Surrogate-model predictions

| Compound | System | Functional | Remark | Result |
|---|---|---|---|---|
| 4H-SiC | +1 state of Co interstitial | surrogate r2SCAN | - | long-range migration barrier 2.19 eV |
| monoclinic HfO2 | substitutional Ag on the Hf site in the first coordination shell of an interstitial C atom | estimated HSE06 | shallow levels aren't counted | transition level above valence band (-3/-5) 4.49 eV |
| diamond cubic Si | complex of a N interstitial and a Ni_i interstitial | estimated HSE06 | - | fixed-charge binding energy for N_i(+1) + Ni_i(0) → N_i–Ni_i(+1) 0.76 eV |
| c-BN | 1NN complex of an extra F atom between lattice sites with one F atom in an interstitial position | ML-estimated HSE06 | - | fixed-charge binding energy for F_i(+1) + F_i(+1) → F_i–F_i(+2) 1.46 eV |
| w-AlN | single Mo atom replacing Al immediately neighbouring Sn occupying one Al site | ML-estimated HSE06 | - | defect-pair binding energy for Mo_Al(-1) + Sn_Al(+1) → Mo_Al–Sn_Al(0) 0.78 eV |
| monoclinic ZrO2 | Li atom at an interstitial site beside substitutional Cl on the O sublattice | estimated HSE06 | - | binding energy of the complex formed via Cl_O(0) + Li_i(+1) → Cl_O–Li_i(+1) 0.18 eV |
| C | +1 state of Mo_i, diamond-cubic | ML-r2SCAN | - | migration barrier 2.9 eV |
| θ-Al2O3 | 1NN complex of Hf at a site normally held by Al with interstitial K | estimated HSE06 | shallow levels aren't counted | +2/0 level below the conduction band minimum 1.59 eV |
| α-quartz SiO2 | nearest-neighbor pair of interstitial Cu and a V_O vacancy | ML-estimated HSE06 | - | binding energy evaluated at the conduction band's bottom 0.86 eV |
| ZrSiO4 | interstitial Sn carrying total charge +4, zircon-type | surrogate HSE06 | - | activation energy for migration 1.33 eV |
| monoclinic Ga2O3 | nearest-neighbour pair of substitutional Re on the Ga site and Zr at a site normally held by Ga | ML-estimated HSE06 | - | binding energy (attraction positive) for Re_Ga(+3) + Zr_Ga(+1) → Re_Ga–Zr_Ga(+4) -1.03 eV |
| wurtzite GaN | nearest-neighbor pair of an extra, interstitial H atom and a Ta atom occupying a Ga site | ML-predicted HSE06 | - | binding energy (positive if they attract) (Ta_Ga(+1) + H_i(-1) → Ta_Ga–H_i(0)) 1.42 eV |